Estimated by a model fitted to DFT

Q: What does ML-r2SCAN+rVV10 give for tetragonal Y2BiO2 (001) on FeB-type ZrGe (110)?
A: The work of separation W_sep is 1.89 J/m².

Task: estimate the ML-r2SCAN+rVV10 result for monoclinic Pb2O3 (10-2) on hexagonal Li3P (10-10).
Answer: work of separation W_sep 1.19 J/m²

Task: estimate the ML-r2SCAN+rVV10 result for tetragonal Pd4Se (001) on monoclinic TaSb2 (001).
Answer: work of separation W_sep 3.96 J/m²

Q: What does ML-r2SCAN+rVV10 give for cubic CoSi (100) on zinc-blende ZnTe (100) (remark: this method failed a lab check: work of separation)?
A: The work of separation W_sep is 1.34 J/m².

Task: estimate the ML-r2SCAN+rVV10 result for hexagonal Co (0001) on rhombohedral KLuS2 (10-11) (remark: this method failed a lab check: work of separation).
Answer: work of separation W_sep 1.04 J/m²

Q: What does ML-r2SCAN+rVV10 give for Pnma PdSi(101) on I41md NbP(001)?
A: The work of separation W_sep is 3.71 J/m².

Q: What does ML-r2SCAN+rVV10 give for R-3m PtCoO2(01-12) on I41/amd TbVO4(100) (remark: this method failed a lab check: work of separation)?
A: The work of separation W_sep is 1.21 J/m².

Q: What does ML-r2SCAN+rVV10 give for cubic YZn (111) on fcc Cu (100)?
A: The work of separation W_sep is 2.95 J/m².

Task: estimate the ML-r2SCAN+rVV10 result for hexagonal MoC (10-10) on tetragonal MoO2 (100).
Answer: work of separation W_sep 1.61 J/m²

Q: What does ML-r2SCAN+rVV10 give for orthorhombic CaAg (001) on monoclinic TaTe2 (20-1)?
A: The work of separation W_sep is 1.26 J/m².

Q: What does ML-r2SCAN+rVV10 give for pyrochlore Bi2Ru2O7 (110) on cubic MgTe2 (110) (remark: this method failed a lab check: work of separation)?
A: The work of separation W_sep is 1.4 J/m².

Q: What does ML-r2SCAN+rVV10 give for L12 NbIr3 (111) on tetragonal CuAu (001)?
A: The work of separation W_sep is 3.99 J/m².